Machine-learning estimates, not calculations

* fcc Ni(111) deposited on rock-salt KI(110): ML-predicted r2SCAN+rVV10 (remark: this method failed a lab check: work of separation) work of separation W_sep 0.5 J/m2